Values estimated by a neural network for real and hypothetical materials.

* Sc$_{3}$CoO [Pm-3m]: ML-r2SCAN interband imaginary permittivity ε″ at 5 eV 6.20